In addition, the ML-estimated Poisson's ratio of CuP5 is 0.23.